Compound	Symmetry	System	Theory	Remark	Result
delta-AlLiO2	-	(103) face	ML-r2SCAN+rVV10	-	VBM depth below vacuum 5.9 eV
a-Ge0.13Si0.46Te0.41	-	-	ML-r2SCAN with HSE06's shift	a learned potential made the glass; this method failed a lab check	estimated Tauc gap energy E_T 0.9 eV
Au2La5	C2/c	neutral La vacancy (VLa), La-rich	ML-DFT-r2SCAN	-	defect formation energy 1.5 eV
YOF (0001) covered by V (110)	-	-	ML-r2SCAN+rVV10	this method failed a lab check	interfacial cleavage energy 0.7 J/m^2
ordered Ba0.5Sr0.5AgTeF	P4mm	Ni substitutional on Ag (NiAg)	ML-r2SCAN with HSE06 band edges	further charges may be stable	(+1/0) CTL above the VBM 0.7 eV
interface between crystalline TaZr and amorphous Al2O3, interfacial oxygen 4.5 nm⁻²	-	-	ML-DFT-r2SCAN	a learned potential made the glass	unrelaxed W_sep 2.7 J/m^2
RaSr2TeO6	P-1	-	ML-DFT-r2SCAN	-	electron band mass 0.5 mₑ
a-Si0.39Zr0.28Ge0.23Al0.1O1.95	-	-	ML-r2SCAN with HSE06's shift	a learned potential made the glass; this method failed a lab check	estimated Tauc gap energy E_T 5.7 eV
LaScO3 (010) covered by Mo (110)	-	-	ML-r2SCAN+rVV10 with HSE06 band edges	-	n-type barrier height 2.3 eV
CoAsO4	C2221	-	ML-r2SCAN+U	without LO-TO splitting	ω_max(Γ) 925 cm-1
amorphous ZnHfO3 on GaN	-	-	ML-r2SCAN with hybrid band edges	a learned potential made the glass; this method failed a lab check	conduction band step from GaN to ZnHfO3 1.0 eV
AcBa2NaSe4	P2/m	at 300 K	ML-r2SCAN+rVV10	-	lattice thermal conductivity without isotope scattering 2.1 W m⁻¹ K⁻¹
SiBr3F	Pnma	-	ML-DFT-HSE06	-	estimated VBM–CBM gap 5.8 eV
LaKSiO4	Pnma	O diffusion via vacancies, ion charge: -2, path: the easiest	ML-r2SCAN on a learned potential's paths	-	activation energy for migration 0.5 eV
rhombohedral CuGaO2 (11-20)/4H SiC (10-10) junction	-	-	ML-r2SCAN+rVV10	this method failed a lab check	work of separation (WoS) 2.4 J/m^2
KMgF3 (110) covered by Fe (110)	-	-	ML-r2SCAN+rVV10 with HSE06 band edges	-	n-type barrier height 3.2 eV
a-InSiOxNy (In:Si = 57:43, O:N = 85:15)	-	-	ML-r2SCAN+rVV10	a learned potential made the glass	formation energy -2.1 eV per atom
Mn4YSr5C6O23	P21/c	(10-1) face	ML-RPBE	-	adsorption energy of atomic hydrogen at the GGA-RPBE level 0.8 eV
Si0.5Ge0.5/Si0.875Ge0.125 on Ge(001)	-	-	ML-HSE06 + spin-orbit coupling	this method failed a lab check	conduction band step from Si0.5Ge0.5 to Si0.875Ge0.125 -0.3 eV
Ca3Cu8Ni9Pt12Au4	Cmmm	(113) surface	ML-r2SCAN+rVV10	-	work function φ 4.7 eV
AlxGa1−xN (x = 0.1875)/InxGa1−xN (x = 0.25) heterojunction on AlN(0001)	-	-	ML-HSE06 + spin-orbit coupling	this method failed a lab check	valence band step from In0.25Ga0.75N to Al0.1875Ga0.8125N -0.5 eV
aktashite (Hg3Cu6As4S12)	-	N substitutional on As (NAs), in the growth that favours it most	ML-r2SCAN with HSE06 band edges	further charges may be stable	energy of defect formation with the Fermi level at the gap centre 2.8 eV
Cu16Mg6Ge7	Fm-3m	(331) face	an ML model of the study of adsorption in HSE06+D4 (starting from r2SCAN's structures)	-	HSE06-D4 E_ad of S -1.9 eV
Ca(AlF4)2	C2/m	-	ML-DFT-HSE06	-	ε_∞ 1.9
Bi3Y6Ca4Sb7	P-6m2	-	ML-DFT-r2SCAN	-	formation energy -1.2 eV per atom
amorphous As39Ge7Ga5S44Se5	-	-	ML-r2SCAN+D3	a learned potential made the glass	formation energy -0.1 eV per atom
Im-3m W(110) on R-3m GeSb2Te4(0001)	-	-	ML-r2SCAN+rVV10	this method failed a lab check	work of separation (WoS) 1.9 J/m^2
a-SiO2/a-HfO2 heterostructure with a ternary oxide interlayer of 75 cation% Ag and 25 cation% Lu	-	-	ML-DFT-r2SCAN	a learned potential made the glass; this method failed a lab check; the HfO2 is largely crystalline	V_t shift -0.87 V
Tl5Se2I	I4/mcm	-	ML-DFT-HSE06	-	estimated VBM–CBM gap 0.7 eV
ZrC8	C2/m	-	ML-DFT-r2SCAN	-	formation energy 0.0 eV per atom
Mn2Cd3O8	Cmce	-	ML-r2SCAN+U	without LO-TO splitting	ω_max(Γ) 844 cm-1
RbNbVTe5	P3	-	ML-r2SCAN+rVV10	-	bulk elastic modulus 22 GPa